At the ML-r2SCAN+rVV10 level, a Li3BiS3(2-1-13) slab (space group R-3) shows an ionization potential (IP) of 5.19 eV.

According to ML-r2SCAN meta-GGA, ordered ZnSiAs1.5P0.5 (space group C2) has an ion-clamped dielectric constant (r²SCAN) of 10.6.

At the ML model of a dielectric-dependent hybrid + spin-orbit coupling level, BaTiO3/LaScO3 on Sr0.5Pb0.5Sn0.75Ti0.25O3(001) (remark: this method failed a lab check) shows a conduction-band edge of LaScO3 above that of BaTiO3 of 2.78 eV.

At the ML-r2SCAN+rVV10 level, Rh4Br3F9 (space group P-1) shows a K0 of 40.8 GPa.

According to ML-r2SCAN meta-GGA, a neutral Vac_Sr center in strontium metavanadate (SrV2O6) (space group I4_1/a) (Sr-rich) has a formation enthalpy of 11.53 eV.

According to an ML model of a dielectric-dependent hybrid + spin-orbit coupling, the NaTaO3/KTa0.5Sb0.5O3 interface on LSAT(001) (remark: this method failed a lab check) has a conduction-band edge of KTa0.5Sb0.5O3 above that of NaTaO3 of 0.80 eV.

At the ML-HSE06 hybrid DFT level, Fe23O32 (space group C2/m) shows a predicted energy band gap of 0.93 eV.

According to ML-r2SCAN+rVV10, ZnAuAsS4 (space group I-4) has a K0 of 47.5 GPa.

According to ML-r2SCAN meta-GGA, HgAu2SiTeS3 (space group Cm) has an ion-clamped dielectric constant (r²SCAN) of 8.6.

At the ML-r2SCAN meta-GGA level, a neutral V_Cu center in CuBeSe2 (space group I-42d) (Cu-rich) shows a formation enthalpy of 1.49 eV.

At the ML-r2SCAN+rVV10 with HSE06 band edges level, Pm-3m YMg(110) on P-3m1 PtS2(0001) (remark: this method failed a lab check) shows an n-SBH of 0.70 eV.

According to ML-r2SCAN meta-GGA, the AlY/amorphous Al2O3 interface, with 2 O/nm² at the interface (remark: a learned potential made the glass; this method failed a lab check) has a Φm,eff of 3.36 eV.

According to ML-r2SCAN+rVV10, rhombohedral Ga2S3(01-12) covered by cubic NaCl(110) (remark: this method failed a lab check) has a work of separation of 0.46 J/m².

According to ML-r2SCAN meta-GGA, a LaPt2Zn9(102) slab (space group I4_1/amd) has a WF of 3.89 eV.

At the ML-r2SCAN+rVV10 level, a Sr5Al2Sb6(010) slab (space group Pbam) shows a surface energy of 0.76 J/m².

According to ML-HSE06 + spin-orbit coupling, the InGaAs (In fraction 0.5)/HgZnS (Hg fraction 0.5) interface on InP(001) (remark: this method failed a lab check) has a valence-band edge of In0.5Ga0.5As above that of Hg0.5Zn0.5S of 0.76 eV.

At the ML-r2SCAN meta-GGA level, a neutral V_Cu center in SrCa2Cu7Te3Pd8 (space group R-3m) (Cu-rich) shows a formation enthalpy of 0.44 eV.

At the ML-r2SCAN meta-GGA level, the (1-12) surface of C10H19NO6 (space group P1) (from the bulk band edges) shows an ionization potential (IP) of 6.21 eV.

According to an ML model of a dielectric-dependent hybrid + spin-orbit coupling, the BaSnO3/KNbO3 interface on DyInO3(001) (remark: this method failed a lab check) has a conduction-band edge of KNbO3 above that of BaSnO3 of -0.10 eV.

At the ML-DD-r2SCANH with spin-orbit coupling level, NaUO2(BO3) (space group P-31m) shows a predicted energy band gap of 5.47 eV.

At the ML-r2SCAN meta-GGA level, the (001) surface of Zr3SnS (space group Pnma) shows a surface energy of 1.45 J/m².

According to ML-r2SCAN+rVV10 with HSE06 band edges, PtSe2 monolayer on an Ag(110) electrode (remark: this method failed a lab check) has an n-SBH of 0.70 eV.

According to ML-r2SCAN+U, NaCoO3 (space group P-1) has a predicted energy band gap of 1.37 eV.

At the ML-r2SCAN+rVV10 level, amorphous Sn47Zr29Y24 oxide (remark: a learned potential made the glass) shows a modulus of elasticity of 126 GPa.